Predictions of a model fitted to DFT for real and hypothetical materials (not simulated directly).

Formula	Space group	System	Theory	Remark	(+1/0) charge transition level above the VBM [eV]
CaAl2O4	P21/c	La on Ca's site	ML-HSE06	further charges may be stable	6.06